# Learned estimates of DFT results for materials that may not exist (not calculations)

## monoclinic CuLaPtSn2 [P2_1/m, No. 11]
ML-r²SCAN results
lightness in the CIE L*a*b* color space: 75.0